Estimates, from a fitted model

Columns: ML-estimated volume per atom [Å³]; ML-estimated temperature of fusion [kelvin]; ML-estimated thermal conductivity [W/(cm K)]; ML-estimated Debye temperature [K]; ML-estimated bulk modulus K [GPa]
KMnC$_{4}$O$_{8}$ 12.97, 833, 0.024, 358, 46
intermetallic Lu$_{20}$Re$_{11}$ 22.7, 1930, 0.12, 185, 90
DyCoSb (dysprosium cobalt antimonide) 20.3, 1703, 0.022, 276, 100
ZnIn$_{6}$Ge$_{2}$O$_{9}$ (space group Fm$\bar{3}$m, cubic) 14.95, 1473, 0.030, 322, 110
SrZnGe (strontium zinc germanide) 24.7, 1314, 0.028, 294, 52
K$_{4}$Nb$_{8}$TiP$_{4}$O$_{34}$ 14.27, 1464, 0.019, 431, 74
intermetallic Sc$_{7}$Ni$_{6}$ 16.49, 1422, 0.30, 351, 110
intermetallic MoPd$_{2}$ 14.64, 1813, 0.47, 373, 230
Gd$_{2}$B$_{5}$F$_{21}$ 12.74, 620, 0.030, 322, 34
SmTlP$_{2}$S$_{7}$ 24.0, 1038, 0.009, 212, 27
Cl$_{3}$Nb 22.5, 818, 0.025, 222, 23
AlAsS$_{6}$H$_{38}$O$_{40}$ 9.39, 465, 0.013, 351, 22
B$_{2}$CeOs$_{3}$ 13.48, 2492, 0.15, 335, 260
intermetallic SrBi$_{2}$ 33.4, 1042, 0.11, 148, 40
Sr$_{4}$GeP$_{4}$ 27.1, 1621, 0.017, 303, 48
AsCo$_{2}$AgO$_{4}$ 12.52, 1239, 0.016, 322, 100
Nd$_{2}$Pd$_{4}$H$_{11}$Ge$_{2}$S$_{14}$ 17.30, 806, 0.014, 240, 29
Cs$_{2}$TaIn$_{9}$AuCl$_{15}$ 30.5, 627, 0.0036, 131, 17
Sr$_{5}$Gd$_{8}$Ca$_{4}$O$_{21}$ (strontium gadolinium calcium oxide) 15.09, 2306, 0.015, 395, 110
PrBiO$_{3}$ (praseodymium bismuth oxide) 16.04, 1662, 0.013, 277, 90
NaRbPdO$_{3}$ (sodium rubidium palladium oxide) 15.63, 1052, 0.024, 286, 49
SbO$_{2}$F$_{6}$ 14.63, 323, 0.016, 203, 12
intermetallic Li$_{2}$Al$_{0.5}$Co$_{0.5}$Ag 15.41, 756, 0.45, 282, 51
Rb$_{2}$Hg$_{3}$H$_{2}$I$_{8}$O 34.9, 521, 0.0033, 95.0, 13
GdCoB (gadolinium cobalt boride) 15.05, 1533, 0.16, 326, 100
NaScTe$_{4}$Se$_{10}$ 28.4, 770, 0.0065, 170, 24
Cu$_{2}$B$_{2}$S$_{5}$ 16.26, 1068, 0.036, 360, 65
intermetallic HfZnPd 17.02, 1533, 0.14, 250, 140
Y$_{3}$W(ClO$_{2}$)$_{3}$ 14.49, 1685, 0.019, 368, 110
intermetallic Pt$_{2}$Ag 15.50, 1611, 0.57, 255, 210
Dy$_{2}$SO$_{6}$ 12.06, 1827, 0.035, 398, 130
Ba$_{6}$La$_{2}$Ti$_{4}$O$_{17}$ (barium lanthanum titanium oxide) 15.80, 1969, 0.014, 375, 100